These notes report only estimates from a machine-learned model of what the named methods would give, not calculations or measurements. Some random noise has been added.

The predicted segregation energy (best interface site versus semiconductor bulk, negative values favour pile-up) for Yb$_{3}$Ge$_{5}$ on silicon(111) with interstitial Zr at the interface (remark: an idealized interface), using ML-estimated r²SCAN, is -0.41 eV.
Entry for one Al atom in place of a host Si atom placed at the potassium (bcc)-on-silicon(100) interface (remark: an idealized interface): ML-estimated r²SCAN energy of segregation (dopant at the optimal interface site minus dopant in the semiconductor) = -1.0 eV.
Applied to a vacant site bordered by two Si and two Sb in substitutional positions in α-germanium (remark: all defects neutral), ML-estimated HSE06 gives the cumulative binding energy as about 2.9 eV.
The relaxed interfacial work of separation that ML-estimated r²SCAN assigns to an overlayer of cobalt(0001) on thorium dioxide (111) with N at 6.3 atoms per nm² at the buried interface (remark: not checked against measurements) is 0.7 J/m2.
This section concerns the sodium interstitial next to a sodium-on-gallium substitution in zinc-blende GaP, whose binding energy (neutral pair from neutral constituents, positive = bound) in ML-estimated HSE06 is about 2.7 eV.
For platinum(111) on magnesium oxide (110) with a sheet density of 1.0e15 Mn atoms per cm² trapped beneath the film (remark: this method failed a lab check: a work of adhesion's change between two substrates), the work of separation (relaxed, with the impurity staying on whichever surface gives the lower energy) expected from ML-estimated r²SCAN+rVV10 is 2.98 J/m2.
Modelling the F$_{O}$-Ta$_{i}$ complex in quartz-type germanium dioxide with ML-estimated HSE06, one finds that the binding energy (positive if they attract) (between neutral defects) is 0.7 eV.
The ML-estimated r²SCAN functional places the segregation energy (minimum dopant energy over interface sites minus its energy within the semiconductor) for Zn substituting for Ge where molybdenum meets germanium(110) (remark: an idealized interface) at -0.90 eV.
